Crystal; Space group; Theory; Electron effective mass m* [m_0]
C7H6BFO3; P-1, #2; ML-r²SCAN+rVV10; 4.6
Ti2WO6; Pmn21, #31; ML-r²SCAN+U; 1.98
BiSb3S6; P42/mnm; ML-r²SCAN+rVV10; 0.32
InAsF6; R-3, #148; ML-r2SCAN; 0.95
AgV2F12; P-1; ML-r²SCAN+rVV10; 23.3
Rb3SmSb2; Cmce, #64; ML-r²SCAN+rVV10; 0.86
ZnInAlO4; Cmcm, #63; ML-r2SCAN; 0.29
Ti3Mn5Sn2O20; I41/amd, #141; ML-r²SCAN+U; 1.73
BaIn2F8; C2/m; ML-r2SCAN; 0.51
Ca9Te3RuF12; P21/c, #14; ML-r2SCAN; 5.7
MgAl2TeSe3; P2/m; ML-r²SCAN+rVV10; 0.33
Na3USn2S6; R3c, #161; ML-r²SCAN+rVV10; 12.4
Ca2Cr2O8·H2O; C2/c; ML-r²SCAN+rVV10; 7.7
K3Ca3GaP4; Pmn21, #31; ML-r2SCAN; 0.50
Si14Ba10S5; P-1; ML-r²SCAN+rVV10; 1.14
AgHfF5; P1; ML-r2SCAN; 0.67